A fitted model's guesses for real and hypothetical materials (not first-principles results)

At the ML-HSE06 with spin–orbit coupling level, InAlAs (43.75% In)/InGaP (50% In), strained to GaAs (001) shows an estimated band gap of In0.4375Al0.5625As of 1.6 eV.
At the ML-HSE06 with spin–orbit coupling level, In0.8125Ga0.1875As0.5P0.5/MgSeTe (6.25% Te), strained to In0.3125Ga0.6875As (001) shows an estimated band gap of In0.8125Ga0.1875As0.5P0.5 of 1.0 eV.
According to ML-HSE06 with spin–orbit coupling, GaN/In0.3125Al0.4375Ga0.25N on Al0.1875Ga0.8125N(0001) has an estimated band gap of GaN of 3.3 eV.
According to ML-HSE06 with spin–orbit coupling, CdS/InGaP (50% In), strained to ZnS0.5Se0.5 (110) has an estimated band gap of CdS of 2.0 eV.
At the ML-HSE06 with spin–orbit coupling level, InAs/In0.125Al0.875As0.0625Sb0.9375, strained to GaSb (001) shows an estimated band gap of InAs of 0.26 eV.
At the ML-HSE06 with spin–orbit coupling level, InAsSb (12.5% Sb)/Hg0.5625Zn0.25Mg0.1875S, strained to InP (001) shows an estimated band gap of InAs0.875Sb0.125 of 0.17 eV.
According to ML-HSE06 with spin–orbit coupling, InAlSb (18.75% In)/InAs0.25P0.4375Sb0.3125, strained to CdSe0.875Te0.125 (001) has an estimated band gap of In0.1875Al0.8125Sb of 1.3 eV.
According to ML-HSE06 with spin–orbit coupling, InAs0.0625P0.9375/Al0.8125Ga0.1875Sb on In0.75Ga0.25As(001) has an estimated band gap of InAs0.0625P0.9375 of 1.2 eV.